Rough figures, taken from calculations and perturbed at random.

Turning to a Cl–As defect pair (Cl_C–As_Si) in 4H-SiC, the approximate DFT-r2SCAN (3+/2+) CTL above the VBM amounts to 0.57 eV.
For an oxygen divacancy (v_O–v_O) in cubic Sc2O3 (Ia-3), the binding energy Eb for neutral defects (energy released on pairing) expected from approximate DFT-HSE06 is -0.39 eV.
The table lists the approximate DFT-HSE06 binding energy Eb for (P_Si-Si_i)⁺ formed from P_Si⁺ + Si_i⁰ (energy released on pairing) for a Si–P defect pair (Si_i–P_Si) in Si (remark: P_Si–Si_i(+1) has rearranged away from the named sites) as about 1.00 eV.
Property: dopant–vacancy binding energy (positive for a bound pair); system: diffusion of the Ti_Rh-v_Rh complex in Rh; approximate DFT-r2SCAN value: about -0.1 eV.
We consider a hexagonal SrPd5 (11-21) contact on orthorhombic Si2N2O (110) (remark: this method failed a lab check: a barrier's change between two metals on one substrate), for which the approximate r²SCAN+rVV10 with HSE06 band edges n-type Schottky barrier is about 4.1 eV.
Approximate HSE06+SOC predicts the VBO (In0.125Ga0.875P − In0.125Al0.125Ga0.75P) for the interface of In0.125Ga0.875P with In0.125Al0.125Ga0.75P (substrate: GaP(110)) to be 0.1 eV.
